These notes report only estimates from a machine-learned model of what the named methods would give, not calculations or measurements. Some random noise has been added.

[ML-HSE06] The binding energy (positive if they attract) (between neutral defects) for the complex formed by interstitial N and interstitial H (N_i–H_i) in anatase (TiO2) is 3.2 eV.
Note on the (Bi_Hf–As_O) defect complex in m-HfO2: binding energy of the complex (neutral defects, energy cost of separating the pair) with ML-HSE06 is 4.4 eV.
Applied to Zr on B's site next to interstitial Ti in h-BN (P63/mmc), ML-HSE06 gives the binding energy of the complex (isolated defects minus complex) for neutral pair from neutral constituents as 2.09 eV.
The ML-HSE06 data give the binding energy (positive if they attract) (between neutral defects) for vanadium on Ti's site next to W on Ti's site in tetragonal SrTiO3 (I4/mcm) as 2.4 eV.
ML-HSE06 predicts the E_bind (energy released on pairing) for neutral pair from neutral constituents for the (N_As–Li_i) defect complex in CuAu-I ordered In0.5Ga0.5As (atomically ordered alloy) to be about 0.67 eV.
For the binding energy of the complex (neutral pair from neutral constituents, isolated defects minus complex) of interstitial Cl next to interstitial Nb in anatase TiO2 (I41/amd), ML-HSE06 yields about 3.04 eV.
For the Al_i-Pt_Y complex in C-type Y2O3, the ML-HSE06 binding energy E_b (neutral pair from neutral constituents, positive means attraction) is about 4.6 eV.
The ML-HSE06 value of the binding energy (neutral defects, positive means attraction) for C on Ti's site next to P on O's site in rutile TiO2 (P42/mnm) is 2.4 eV.
Next is the Br_O–Zn_i complex in hafnon (hafnium silicate), where ML-HSE06 puts the complex binding energy for neutral defects (positive if bound) at about -0.7 eV.
ML-HSE06 puts the binding energy of the complex for neutral defects (positive means attraction) for vanadium at a substitutional site paired with ruthenium at an interstitial site in diamond (carbon) at 3.99 eV.
[ML-HSE06] The binding energy E$_{b}$ (energy released on pairing) for neutral defects for the vanadium interstitial adjacent to the Hf interstitial in 4H-SiC is 2.4 eV.
For the binding energy Eb for neutral defects (isolated defects minus complex) of a complex of an interstitial zinc atom and an interstitial tantalum atom in boron nitride (F-43m, cubic), ML-HSE06 yields about 1.7 eV.
Property: binding energy for neutral defects (isolated defects minus complex); system: Cl at the O position adjacent to Li at the Be position in bromellite (beryllium oxide); ML-HSE06 value: 6.84 eV.
For a complex of an interstitial Ag atom and an interstitial Hf atom in zinc blende BAs, the ML-HSE06 binding energy (positive if they attract) (between neutral defects) is 1.42 eV.
For the Nb_{Ga}–V_{Ga} pair in zincblende GaAs (F-43m), the binding energy of the complex (positive = bound) for neutral defects at the ML-HSE06 level of theory is 2.1 eV.
Estimated pair binding energy (neutral pair from neutral constituents, > 0 is attractive) for the C–Y complex (C_O–Y_Hf) in zircon-type HfSiO₄ (ML-HSE06): 1.2 eV.
ML-HSE06 predicts the pair binding strength (energy by which the neutral pair lies below its separate neutral constituents) for single-layer MoTe₂ containing an adsorbed Cu atom and the As-on-Mo substitution as nearest neighbours to be about 2.67 eV.
